Rough figures, taken from calculations and perturbed at random

According to approximate DFT-HSE06, a B–F defect pair (B_Ge–F_i) in diamond-cubic germanium (Fd-3m) has an E_bind for B_Ge⁻ + F_i⁺ → (B_Ge-F_i)⁰ (positive = bound) of 0.91 eV.

At the approximate DFT-HSE06 level, a Ca–Ga defect pair (Ca_Al–Ga_Al) in alpha-aluminum(III) oxide shows an ε(0/+) − Ev of 0.74 eV.